Estimated by a model fitted to DFT

| crystal | symmetry | system | method | result |
|---|---|---|---|---|
| ZnTe | - | mobile interstitial Sn, q = +2, zinc-blende | surrogate r2SCAN | migration enthalpy 1.08 eV |
| 4H-SiC | - | Zr substituting C and migrating via a C vacancy carrying total charge +1 | estimated r2SCAN | diffusion barrier 5.41 eV |
| YF3 | Pnma | diffusing As interstitials carrying total charge -1, orthorhombic | ML-estimated HSE06 | migration barrier 0.58 eV |
| ZnSe | - | Ga substituting Se and migrating via a Se vacancy, q = -1, zinc-blende | estimated HSE06 | long-range migration barrier 2.21 eV |
| Ga2O3 | C2/m | Cd migration by the vacancy mechanism, β-phase, on Ga's site, paired with a vacancy of Ga, charge -4 | ML-predicted r2SCAN | kinetic barrier to long-range diffusion 1.97 eV |
| hexagonal La2O3 | - | mobile interstitial Ta with charge +3 | ML-estimated r2SCAN | migration barrier 1.96 eV |
| ZnS | - | Si interstitial carrying total charge +2, zinc-blende | estimated r2SCAN | energy barrier for diffusion (excluding formation) 0.89 eV |
| SnO | P4/nmm | S(O) diffusing via V(O) in charge state 0, tetragonal | surrogate r2SCAN | long-range migration barrier 2.11 eV |
| ZrO2 | P42/nmc | interstitial Bi diffusion, tetragonal, charge +3 | ML-estimated r2SCAN | migration barrier 2.07 eV |
| ZnO | - | interstitial Pt atoms in charge state +2, wurtzite | surrogate HSE06 | activation energy for migration 1.22 eV |
| Ru | P63/mmc | Te(Ru) diffusing via V(Ru), hcp | ML-estimated r2SCAN | kinetic barrier to long-range diffusion 2.45 eV |
| rhombohedral LaAlO3 | - | +2 state of interstitially diffusing Sn | estimated r2SCAN | long-range migration barrier 1.49 eV |
| Ge | Fd-3m | Mo on the Ge site paired with a Ge vacancy in charge state +2, diamond-cubic | ML-r2SCAN | migration barrier 1.58 eV |
| Hf0.5Zr0.5O2 in hafnia's polar orthorhombic form, with Hf and Zr in alternate (001) planes | - | interstitial Fe atoms [+1] | ML-predicted HSE06 | diffusion barrier 1.91 eV |
| SiO2 | P3221 | +3 state of diffusing N interstitials, α-quartz | surrogate r2SCAN | migration barrier 1.36 eV |
| AlAs | - | +1 state of interstitially diffusing Nb, zinc-blende | ML-r2SCAN | activation energy for migration 1.63 eV |